Surrogate-model predictions

[surrogate r2SCAN+rVV10] Cu3Au (111)/tugarinovite-structured WO2 (100) (remark: this method has passed no lab check, and failed one on pairs that react): work of separation = 1.47 J/m^2
[surrogate r2SCAN+rVV10] P21/c XeF3(11-1) on Fm-3m MgO(100): work of separation = 0.94 J/m^2
[surrogate r2SCAN+rVV10] I41md NbP (103) grown on R-3m KNdS2 (10-11) (remark: this method failed a lab check: work of separation): work of separation = 0.52 J/m^2
[surrogate r2SCAN+rVV10] P4/mmm PdHg (111) grown on F-43m TaRuSb (110) (remark: this method failed a lab check: work of separation): work of separation = 2.67 J/m^2